Machine-learning estimates, not calculations

formula & symmetry & case & functional & result \\
\hline
ZrO2 & P42/nmc & Mg_Zr + V_Zr complex, q = -6, tetragonal & surrogate r2SCAN & migration enthalpy 2.63 eV \\
SiC & F-43m & 0 state of W in interstitial configuration, 3C & surrogate HSE06 & migration barrier 2.45 eV \\